Q: What does ML-r²SCAN+rVV10 give for a rhombohedral Ga7Te10(01-12)/cubic Mg2Sn(110) junction (remark: this method failed a lab check)?
A: The ideal work of separation is 0.8 J m⁻².

Task: estimate the ML-r²SCAN+rVV10 result for a cubic Laves phase PrMg2(111)/Fe2P-type Pd2Si(0001) junction, lattice match 3 (remark: this method failed a lab check).
Answer: ideal work of separation 3.0 J m⁻²

Task: estimate the ML-r²SCAN+rVV10 result for P63/mmc V2AlC(10-10) on Fm-3m PbSe(110) (remark: this method failed a lab check).
Answer: ideal work of separation 1.0 J m⁻²

Q: What does ML-r²SCAN+rVV10 give for a cubic Ir3Ge7(100)/P2Te2S(0001) (R-3m) junction (remark: this method failed a lab check)?
A: The ideal work of separation is 0.8 J m⁻².

Task: estimate the ML-r²SCAN+rVV10 result for a trigonal ZrTe2(0001)/orthorhombic SrCaSn(001) junction (remark: this method failed a lab check).
Answer: ideal work of separation 0.8 J m⁻²

Q: What does ML-r²SCAN+rVV10 give for a rutile-type RuO2(110)/cubic RuTe2(110) junction (remark: this method failed a lab check)?
A: The ideal work of separation is 1.3 J m⁻².

Task: estimate the ML-r²SCAN+rVV10 result for Fm-3m LiI(110) on Pm-3m RbCaF3(100) (remark: this method failed a lab check).
Answer: ideal work of separation 0.5 J m⁻²

Task: estimate the ML-r²SCAN+rVV10 result for Cmc21 BaZnF4(110) on C2/c Ta2O5(100) (remark: this method failed a lab check).
Answer: ideal work of separation 1.2 J m⁻²

Q: What does ML-r²SCAN+rVV10 give for a CaCu5-type YCo5(10-10)/tetragonal GeO2(100) junction (remark: this method failed a lab check)?
A: The ideal work of separation is 2.8 J m⁻².

Q: What does ML-r²SCAN+rVV10 give for a skutterudite IrSb3(110)/cubic Mo3Ga(100) junction (remark: this method failed a lab check)?
A: The ideal work of separation is 3.1 J m⁻².

Q: What does ML-r²SCAN+rVV10 give for P63/mmc Co(0001) on I41md NbAs(001) (remark: this method failed a lab check)?
A: The ideal work of separation is 4.5 J m⁻².

Q: What does ML-r²SCAN+rVV10 give for a cubic CsCl(110)/TaN(11-20) (P-62m) junction (remark: this method failed a lab check)?
A: The ideal work of separation is 0.4 J m⁻².

Q: What does ML-r²SCAN+rVV10 give for a tetragonal BaNb4O6(001)/trigonal CaMg2Bi2(0001) junction, lattice match 2 (remark: this method failed a lab check)?
A: The ideal work of separation is 1.0 J m⁻².

Q: What does ML-r²SCAN+rVV10 give for an orthorhombic WP2(010)/olivine-type BeAl2O4(100) junction, lattice match 2 (remark: this method failed a lab check)?
A: The ideal work of separation is 1.0 J m⁻².

Q: What does ML-r²SCAN+rVV10 give for a tetragonal Hf3Te2(001)/CsCl-type HoMg(100) junction (remark: this method failed a lab check)?
A: The ideal work of separation is 1.5 J m⁻².

Task: estimate the ML-r²SCAN+rVV10 result for Fm-3m BaF2(111) on Fm-3m Th(110) (remark: this method failed a lab check).
Answer: ideal work of separation 0.8 J m⁻²